We used a machine-learned model to estimate what the named method would give for every value below; these are not calculations or measurements. Some random noise has been added.

For Ag(111) deposited over S at an areal density of 13.4 nm^-2 on matlockite-type LaOBr(001) (remark: not checked against measurements), ML-predicted r2SCAN gives the relaxed work of separation (impurity left on the energetically preferred surface) as about 0.0 J/m2.
For the Pd(111)/La2O3(0001) (A-type sesquioxide structure) interface with 1.3e15 atoms/cm² of Cl (remark: this method failed a lab check: a work of adhesion's change between two substrates), the relaxed adhesion energy (work per area to split the interface, minimized over which surface keeps the impurity) expected from ML-predicted r2SCAN+rVV10 is about 1.6 J/m².
This section concerns the La(001)/Hf-ended SrHfO3(101) (orthorhombic perovskite structure) junction incorporating C at a dose of 1.1e15 cm^-2 (remark: not checked against measurements), whose relaxed separation energy per unit area in ML-predicted r2SCAN is about 0.10 J/m2.
ML-predicted r2SCAN+rVV10 work of separation (relaxed separated slabs minus the joined interface, per unit area, with the impurity on its preferred side) for the Au(001)/LiTaO3(10-10) (lithium niobate structure) interface after the addition of 5.7 atoms of B per square nanometre (remark: this method failed a lab check: a work of adhesion's change between two substrates): 1.0 J/m².
Density functional theory with ML-predicted r2SCAN puts the film-substrate work of separation (including relaxation, with the impurity remaining on the surface where it is more stable) for Mo(110) deposited over Cl at a coverage of 0.50 ML on rhombohedral perovskite-type LaAlO3(10-14) (remark: not checked against measurements) at 0.1 J/m2.
For a system consisting of the NiAl(110)/N-ended ε-TaN-type TaN(11-21) interface with Zr at a dose of 7.1e14 cm^-2 (remark: not checked against measurements), the ML-predicted r2SCAN relaxed work of adhesion is 2.0 J/m2.
The entry for the interface between Au(111) and Re-ended ReB2(0001) (rhenium diboride structure) containing 9.8 atoms of S per square nanometre (remark: not checked against measurements) records the ML-predicted r2SCAN impurity-modified work of separation as 0.1 J/m2.
If ML-predicted r2SCAN+rVV10 is used for Bi(0001) in contact with A-type sesquioxide-type La2O3(0001) across an interface containing Ti impurities at 6.7e14 cm⁻² (remark: this method failed a lab check: a work of adhesion's change between two substrates), the resulting separation energy per unit area (after relaxation, impurity kept on the side that minimizes the energy) is 1.2 J/m2.
